A fitted model's guesses for real and hypothetical materials (not simulated directly)

We ran ML-r2SCAN on SnGe2O6 (space group P-31m) (remark: without LO-TO splitting) and found that its highest phonon wavenumber at q = 0 (without LO–TO splitting) is 762 1/cm. We ran ML-r²SCAN+rVV10 on Ra2Cd3As2P8 (space group Cmc21) (remark: without LO-TO splitting) and found that its highest phonon wavenumber at q = 0 (without LO–TO splitting) is 427 1/cm. We ran ML-r²SCAN+rVV10 on NdTeBr (space group P4/nmm) (remark: without LO-TO splitting) and found that its highest phonon wavenumber at q = 0 (without LO–TO splitting) is 168 1/cm. When Rb3Na2AuSb2 (space group R-3m) is calculated with ML-r²SCAN+rVV10 (remark: without LO-TO splitting), the highest phonon wavenumber at q = 0 (without LO–TO splitting) is 195 1/cm. When Sr3AsCl3 (space group Pm-3m) is calculated with ML-r²SCAN+rVV10 (remark: without LO-TO splitting), the highest phonon wavenumber at q = 0 (without LO–TO splitting) is 189 1/cm. When Sr2MgZrS5 (space group Cmc21) is calculated with ML-r2SCAN (remark: without LO-TO splitting), the highest phonon wavenumber at q = 0 (without LO–TO splitting) is 418 1/cm. We ran ML-r²SCAN+rVV10 on Na2InGaBr2Cl6 (space group Cm) (remark: without LO-TO splitting) and found that its highest phonon wavenumber at q = 0 (without LO–TO splitting) is 348 1/cm. We ran ML-r²SCAN+U on Fe2TiO4 (iron orthotitanate) (space group C2/m) (remark: without LO-TO splitting) and found that its highest phonon wavenumber at q = 0 (without LO–TO splitting) is 670 1/cm. When Rb4NpPu3O8 (space group R-3m) is calculated with ML-r²SCANh (remark: without LO-TO splitting), the highest phonon wavenumber at q = 0 (without LO–TO splitting) is 505 1/cm. When Rb2W2O7 (space group P21/c) is calculated with ML-r²SCANh (remark: without LO-TO splitting), the highest phonon wavenumber at q = 0 (without LO–TO splitting) is 966 1/cm. When RbAgF3 (space group I4/mcm) is calculated with ML-PBEsol+U (remark: without LO-TO splitting), the highest phonon wavenumber at q = 0 (without LO–TO splitting) is 424 1/cm. When KCa4La7S6F18 (space group I4/mmm) is calculated with ML-r2SCAN (remark: without LO-TO splitting), the highest phonon wavenumber at q = 0 (without LO–TO splitting) is 440 1/cm. We ran ML-r²SCAN+rVV10 on Ba2P2Se6 (barium hexaselenohypodiphosphate) (space group P21/c) (remark: without LO-TO splitting) and found that its highest phonon wavenumber at q = 0 (without LO–TO splitting) is 490 1/cm. We ran ML-HSEsol on SrZr3GeO9 (space group Pm-3m) (remark: without LO-TO splitting) and found that its highest phonon wavenumber at q = 0 (without LO–TO splitting) is 789 1/cm. When GaPSb (space group P-3m1) is calculated with ML-r²SCAN+rVV10 (remark: without LO-TO splitting), the highest phonon wavenumber at q = 0 (without LO–TO splitting) is 354 1/cm. We ran ML-r2SCAN on CuV4O11 (space group Cm) (remark: without LO-TO splitting) and found that its highest phonon wavenumber at q = 0 (without LO–TO splitting) is 1010 1/cm. We ran ML-PBE0 on CaMgZr7O16 (space group P1) (remark: without LO-TO splitting) and found that its highest phonon wavenumber at q = 0 (without LO–TO splitting) is 766 1/cm. We ran ML-r2SCAN on ScMnCo2Si2 (space group P21/m) (remark: without LO-TO splitting) and found that its highest phonon wavenumber at q = 0 (without LO–TO splitting) is 428 1/cm. When LiAlTi2O6 (space group R3) is calculated with ML-r2SCAN (remark: without LO-TO splitting), the highest phonon wavenumber at q = 0 (without LO–TO splitting) is 767 1/cm. When ZnSb2Te4 (space group Pbam) is calculated with ML-r²SCAN+rVV10 (remark: without LO-TO splitting), the highest phonon wavenumber at q = 0 (without LO–TO splitting) is 192 1/cm. When FeSi2 (iron disilicide) (space group P6/mmm) is calculated with ML-r2SCAN (remark: without LO-TO splitting), the highest phonon wavenumber at q = 0 (without LO–TO splitting) is 462 1/cm. When Li2SnO3 (lithium stannate) (space group Fddd) is calculated with ML-r2SCAN (remark: without LO-TO splitting), the highest phonon wavenumber at q = 0 (without LO–TO splitting) is 648 1/cm. When BiZn2SbO6 (space group C2/c) is calculated with ML-r2SCAN (remark: without LO-TO splitting), the highest phonon wavenumber at q = 0 (without LO–TO splitting) is 706 1/cm. When LaInSb (space group P212121) is calculated with ML-r2SCAN (remark: without LO-TO splitting), the highest phonon wavenumber at q = 0 (without LO–TO splitting) is 164 1/cm. We ran ML-r²SCAN+U on Mg2MnO2(BO3) (space group Pbam) (remark: without LO-TO splitting) and found that its highest phonon wavenumber at q = 0 (without LO–TO splitting) is 1348 1/cm. When Mg3MoN4 (space group Pmn21) is calculated with ML-r2SCAN (remark: without LO-TO splitting), the highest phonon wavenumber at q = 0 (without LO–TO splitting) is 878 1/cm. When Au2SiS3 (space group P-1) is calculated with ML-r2SCAN (remark: without LO-TO splitting), the highest phonon wavenumber at q = 0 (without LO–TO splitting) is 580 1/cm. We ran ML-r²SCAN+rVV10 on GeSn(NH3)2(OH)6 (space group P-1) (remark: without LO-TO splitting) and found that its highest phonon wavenumber at q = 0 (without LO–TO splitting) is 3673 1/cm. When Sr3MoSe2 (space group P1) is calculated with ML-r²SCAN+rVV10 (remark: without LO-TO splitting), the highest phonon wavenumber at q = 0 (without LO–TO splitting) is 238 1/cm. When CaCO3 (space group Pm-3m) is calculated with ML-r2SCAN (remark: without LO-TO splitting), the highest phonon wavenumber at q = 0 (without LO–TO splitting) is 1392 1/cm. When V3NO10 (space group P4/n) is calculated with ML-r²SCAN+rVV10 (remark: without LO-TO splitting), the highest phonon wavenumber at q = 0 (without LO–TO splitting) is 1421 1/cm. When Na3Ag2Sc3Ti4O12 (space group C2/m) is calculated with ML-r²SCANh (remark: without LO-TO splitting), the highest phonon wavenumber at q = 0 (without LO–TO splitting) is 690 1/cm.